Estimated by a model fitted to DFT

| compound | symmetry | case | functional | result |
|---|---|---|---|---|
| InGaZnO4 | P2/m | P on the In sublattice in the first coordination shell of a single Fe interstitial, an ordered alloy | estimated HSE06 | binding energy (positive if they attract) (P_In(0) + Fe_i(+1) → P_In–Fe_i(+1)) 1.16 eV |
| beta-Si3N4 | - | Hf on Si's site next to Sb on Si's site | estimated HSE06 | equilibrium binding energy at the conduction band's bottom -0.64 eV |